ErFeO3 in Pnma / ML-r²SCAN+U / average linear thermal expansion coefficient at room temperature: 8.1 ppm/°C
Ag3MgY4 in Im-3m / ML-r²SCAN, quasi-harmonic to first order / mean linear thermal expansion coefficient at room temperature from r2SCAN: 13.5 ppm/°C